Approximate values from a learned model for possibly hypothetical materials:

When orthorhombic LiAl₂AsPo₂ (010) (space group Cmc2₁, no. 36) is calculated with ML-DFT-r2SCAN, the surface formation energy is 0.25 J m⁻².